Surrogate-model predictions

ML-estimated HSE gives N on C's site next to Nb on C's site in 3C-SiC (F-43m) a binding energy of the complex (($\mathrm{N_{C}}$–$\mathrm{Nb_{C}}$)$^{×}$ formed from $\mathrm{N_{C}}^{•}$ + $\mathrm{Nb_{C}}^{•}$ + 2 e⁻, positive means attraction) of 0.11 eV.